# Estimates from a network trained on simulations for known or invented materials

NaCoGeO4 (P21/m) by ML-DFT-r2SCAN → ε(0) 7.8
Ag2FeNpO6 (C2/m) by ML-r²SCAN+U and HSE06 → ε(0) 23.0
FeScTaO5 (Cc) by ML-r²SCAN+U and PBEsol+U → ε(0) 23.0
Sr5Ge2Sb2 (Cmce) by ML-DFT-r2SCAN → ε(0) 19.8